Values estimated by a neural network for real and hypothetical materials (not first-principles results)

Ge<sub>5</sub>TeSe<sub>4</sub> (space group I4, #79), (101)-oriented surface
functional: ML-r2SCAN+rVV10
predicted forbidden gap width at the crystal surface: 0.65 eV

AgIn3P2S2 (space group P-4m2), (001) surface
functional: ML-r2SCAN
predicted forbidden gap width at the crystal surface: 0.66 eV

VMgCsO<sub>4</sub> (space group Pnma, #62), (100)-oriented surface
functional: ML-r2SCAN
predicted forbidden gap width at the crystal surface: 3.66 eV

Sc<sub>2</sub>Se<sub>3</sub>O<sub>12</sub> (space group R-3, #148), (01-12)-oriented surface
functional: ML-r2SCAN
predicted forbidden gap width at the crystal surface: 4.44 eV

Zr<sub>2</sub>K<sub>6</sub>O<sub>7</sub> (space group P2<sub>1</sub>/c, #14), (001)-oriented surface
functional: ML-r2SCAN
predicted forbidden gap width at the crystal surface: 2.91 eV

CdGeP<sub>2</sub> (space group I-42d, #122), (110)-oriented surface
functional: ML-r2SCAN
predicted forbidden gap width at the crystal surface: 1.00 eV

gamma-GdH<sub>3</sub>, (0001)-oriented surface
functional: ML-r2SCAN
predicted forbidden gap width at the crystal surface: 0.23 eV

NbAg<sub>3</sub>S<sub>4</sub> (space group P-43m, #215), (100)-oriented surface
functional: ML-r2SCAN
predicted forbidden gap width at the crystal surface: 1.45 eV

SrCaCdSb2 (space group Cmc21), (010) surface
functional: ML-r2SCAN+rVV10
predicted forbidden gap width at the crystal surface: 0.59 eV

NbAgO<sub>4</sub> (space group P-1, #2), (010)-oriented surface
functional: ML-r2SCAN
predicted forbidden gap width at the crystal surface: 0.66 eV

BeAl2Se4 (space group Fd-3m), (111) surface
functional: ML-r2SCAN
predicted forbidden gap width at the crystal surface: 0.85 eV

Cu<sub>3</sub>AsS<sub>4</sub> (space group Pmn2<sub>1</sub>, #31), (010)-oriented surface
functional: ML-r2SCAN
predicted forbidden gap width at the crystal surface: 0.15 eV

YVO4 (space group I41/a), (001) surface
functional: ML-r2SCAN
predicted forbidden gap width at the crystal surface: 3.13 eV

LaZn3Sb3 (space group P63/mmc), (10-10) surface
functional: ML-r2SCAN+rVV10
predicted forbidden gap width at the crystal surface: 0.03 eV

Zn<sub>2</sub>Mn<sub>3</sub>Te<sub>2</sub>Se<sub>3</sub> (space group Pn-3, #201), (100)-oriented surface
functional: ML-r2SCAN+rVV10
predicted forbidden gap width at the crystal surface: 1.21 eV

K<sub>2</sub>TeI<sub>6</sub> (space group P4/mnc, #128), (112)-oriented surface
functional: ML-r2SCAN+rVV10
predicted forbidden gap width at the crystal surface: 1.70 eV

NaCu3MnTeO6 (space group C2), (100) surface
functional: ML-r2SCAN+U
predicted forbidden gap width at the crystal surface: 0.57 eV

BF<sub>2</sub> (space group C2/c, #15), (100)-oriented surface
functional: ML-r2SCAN
predicted forbidden gap width at the crystal surface: 4.99 eV

B6As (space group R-3m), (0001) surface
functional: ML-r2SCAN
predicted forbidden gap width at the crystal surface: 1.45 eV

PbCPH<sub>6</sub>Br<sub>3</sub> (space group Pm, #6), (201)-oriented surface
functional: ML-r2SCAN+rVV10
predicted forbidden gap width at the crystal surface: 2.05 eV

NiCaAs<sub>2</sub>O<sub>7</sub> (space group P-1, #2), (001)-oriented surface
functional: ML-r2SCAN+U
predicted forbidden gap width at the crystal surface: 3.29 eV

Cr<sub>3</sub>Y<sub>2</sub>S<sub>12</sub> (space group P-1, #2), (01-1)-oriented surface
functional: ML-r2SCAN+rVV10
predicted forbidden gap width at the crystal surface: 0.60 eV

ErBiO3 (space group Ibca), (001) surface
functional: ML-r2SCAN+U
remark: 4f levels left out
predicted forbidden gap width at the crystal surface: 2.66 eV

Sn<sub>2</sub>Ca<sub>2</sub>SbP<sub>3</sub> (space group C2, #5), (201)-oriented surface
functional: ML-r2SCAN+rVV10
predicted forbidden gap width at the crystal surface: 0.56 eV